Estimated by a model fitted to DFT

surrogate HSE06 gives the Se_O-V_O pair in monoclinic HfO2 (remark: shallow levels aren't counted) a E(+8/+6) − E_VBM of 0.33 eV. ML-HSE06 gives W substituting for B next to a V_N vacancy in h-BN (P63/mmc) (remark: shallow levels aren't counted) a position of the +2/+1 level above the VBM of 1.35 eV. estimated HSE06 predicts that B at a Si site paired with an extra, interstitial N atom in alpha-quartz SiO2 (P3221) (remark: shallow levels aren't counted) has a (+2/+1) level measured from the valence band maximum of 0.42 eV. ML-predicted HSE06 predicts that the Ga_Zr-O_i pair in monoclinic ZrO2 (P21/c) (remark: shallow levels aren't counted) has a transition level above valence band (0/-1) of 1.46 eV. ML-predicted HSE06 gives the first-neighbour pair formed by the Re-on-Ga substitution and one C atom in place of a host O atom in β-Ga2O3 (C2/m) (remark: shallow levels aren't counted) a ε(+6/+4) referenced to the valence band edge of 1.46 eV. surrogate HSE06 hybrid DFT gives interstitial F next to interstitial vanadium (V, which isn't a vacancy) in diamond cubic Si (Fd-3m) (remark: shallow levels aren't counted) a (2+/1+) charge transition level above the VBM of 0.05 eV. ML-HSE06 gives a nearest-neighbor pair of S on the O site and a F atom occupying an O site in quartz-type GeO2 (remark: shallow levels aren't counted) a ε(+1/-1) referenced to the valence band edge of 4.16 eV. estimated HSE06 gives Lu on Al's site next to interstitial Co in alpha-Al2O3 (R-3c) (remark: shallow levels aren't counted) a thermodynamic 0/-1 level above the valence band of 7.01 eV. surrogate HSE06 predicts that the B_C substitutional defect in the first coordination shell of S substituting for Si in 4H-SiC (P63mc) (remark: shallow levels aren't counted) has a 0/-1 charge-state transition energy above the VBM of 2.91 eV. ML-predicted HSE06 gives Zn substituting for La in the first coordination shell of substitutional In on the La site in hexagonal La2O3 (remark: shallow levels aren't counted) a ε(-1/-3) − E_V of 4.72 eV. ML-predicted HSE06 gives the N_i defect adjacent to Al substituting for Ga in zinc-blende GaAs (remark: shallow levels aren't counted) a transition level above valence band (+1/0) of 0.28 eV.